Approximate values: calculated results with some random noise added.

The entry for the Hf-Ge pair (Hf_{Al}–Ge_{Al}) in alpha-Al2O3 (R-3c, no. 167) records the approximate HSE06 pair binding energy for neutral defects (energy released on pairing) as about 3.19 eV.
Entry for the Na-S pair (Na_{i}–S_{O}) in quartz (SiO2) (P3221, no. 154): approximate HSE06 pair binding energy for neutral defects (energy released on pairing) = about 0.72 eV.
Checked the approximate HSE06 pair binding energy for neutral defects (energy released on pairing) for the P-F pair (P_{Si}–F_{O}) in alpha-quartz SiO2 (P3221, no. 154) (remark: the host may rearrange around F_O(0)) and got 4.2 eV.
Method: approximate HSE06; property: pair binding energy for neutral defects (energy released on pairing); structure: the Al-Al pair (Al_{Si}–Al_{Si}) in α-quartz SiO2; value: 0.59 eV.
For Nb on Zr's site next to interstitial F in monoclinic ZrO2 (P21/c) (remark: Nb_Zr–F_i can rearrange into a lower defect; the host may rearrange around F_i(0); F_i can rearrange into a lower defect), we find the approximate HSE06 pair binding energy for neutral defects (energy released on pairing) to be 2.8 eV.
Property: pair binding energy for neutral defects (energy released on pairing); system: the Sr-N pair (Sr_{La}–N_{O}) in hexagonal La2O3 (remark: the host may rearrange around N_O–Sr_La(0)); approximate HSE06 value: about 1.8 eV.
For the pair binding energy for neutral defects (energy released on pairing) for the vacancy-Si pair (V_{O}–Si_{Al}) in corundum (Al2O3) (remark: Si_Al–v_O can rearrange into a lower defect), the approximate HSE06 value is 1.50 eV.
The pair binding energy for neutral defects (energy released on pairing) obtained with approximate HSE06 for the H-vacancy pair (H_{i}–V_{O}) in rutile GeO2 (P42/mnm, no. 136) (remark: the atom fills the vacancy) is 0.75 eV.
The approximate HSE06 number for the pair binding energy for neutral defects (energy released on pairing) of the vacancy-W pair (V_{S}–W_{Mo}) in molybdenite (MoS2) (P63/mmc, no. 194) is about 0.1 eV.
